Estimates from a network trained on simulations for possibly hypothetical materials

When ScTiTa₂C₄ (space group No. 47) is calculated with ML-HSE06, the predicted band gap is 0.0 eV. We ran ML-HSE06 on TlIr₂Rh₁₁ (space group No. 140) and found that its predicted band gap is 0.0 eV. We ran ML-HSE06 on Ba₃Mg₄Cd₂Bi₆ (space group No. 12) and found that its predicted band gap is 0.5 eV. When RaCo₂F₆ (space group No. 162) is calculated with ML-HSE06, the predicted band gap is 4.9 eV. When SmAl₅Co₆Si₅ (space group No. 109) is calculated with ML-HSE06 (remark: 4f levels left out), the predicted band gap is 0.0 eV. When NaIO4·3H2O (space group P63mc) is calculated with ML-HSE06, the predicted band gap is 4.6 eV. When K3Ag2PdCl9 (space group P-3m1) is calculated with ML-HSE06, the predicted band gap is 0.0 eV. We ran ML-HSE06 on Li₄TaNb₃O₁₂ (space group No. 146) and found that its predicted band gap is 5.1 eV. We ran ML-DD-RSH-CAM with spin-orbit coupling on AgCd₂AlTe₄ (space group No. 82) and found that its predicted band gap is 1.9 eV. We ran ML-HSE06 on As₁₆H₁₈I₂O₃ (space group No. 4) and found that its predicted band gap is 2.8 eV. When Mn₂Tl₂AsPO₆F₆ (space group No. 160) is calculated with ML-HSE06, the predicted band gap is 3.9 eV. When TeV₂O₇ (space group No. 205) is calculated with ML-HSE06, the predicted band gap is 3.2 eV. We ran ML-HSE06 on C₁₅H₂₁N₂P (space group No. 2) and found that its predicted band gap is 4.3 eV. When ScNaRhF₆ (space group No. 49) is calculated with ML-HSE06, the predicted band gap is 2.8 eV. We ran ML-HSE06 on BiNi₂PaO₆ (space group No. 83) and found that its predicted band gap is 3.2 eV. When RbMgRhF₆ (space group No. 74) is calculated with ML-HSE06, the predicted band gap is 3.6 eV. When BaSr₇Cr₈O₃₂ (space group No. 1) is calculated with ML-HSE06, the predicted band gap is 4.3 eV. When Zn₃Al₂S₆ (space group No. 146) is calculated with ML-HSE06, the predicted band gap is 3.8 eV. When Nb2TeMo4Se7S4 (space group Pmmm) is calculated with ML-HSE06, the predicted band gap is 0.5 eV. When NaCaRhH₆ (space group No. 216) is calculated with ML-HSE06, the predicted band gap is 4.3 eV. When Ba(Cl₃)F (space group No. 194) is calculated with ML-HSE06, the predicted band gap is 3.6 eV. We ran ML-HSE06 on C12H2AgF2N4 (space group P21/c) and found that its predicted band gap is 1.1 eV. We ran ML-HSE06 with spin-orbit coupling on Ca2Bi2O5 (space group P21/c) and found that its predicted band gap is 2.9 eV. When calcium gallate (CaGa₂O₄) (space group No. 11) is calculated with ML-HSE06, the predicted band gap is 5.2 eV.